Values estimated by a neural network (not simulated directly)

Calculations on LaTiNbSi2 (lanthanum titanium niobium silicide) in I-4m2 with ML-r2SCAN meta-GGA yield a shear modulus of 57 GPa. With ML-r²SCAN+rVV10, we obtain for V2OI2 in I4/mmm a shear modulus of 21.3 GPa. With ML-r²SCAN+D4, we obtain for BaBe2S3 (barium beryllium sulfide) in Cmcm a shear modulus of 30.9 GPa. With ML-r²SCAN+U, we obtain for La3Cu2O6 (lanthanum copper oxide) in P4/mmm a shear modulus of 57 GPa.